Estimates, from a fitted model

compound | ML-estimated indentation hardness [GPa]
Lu1 Nd1 O2: 8.1
Ru₀.₈Rh₀.₂: 3.20
Co1 O4 Sn3: 3.41
F6 Te1: 1.22
Cd1 Cs2 Ho6 O11: 7.6
Zr₀.₈₉Y₀.₁₁O₁.₉₂₆: 14.2
Ge8 Ti11: 9.8
Ti₃GaC₂ MAX phase: 6.1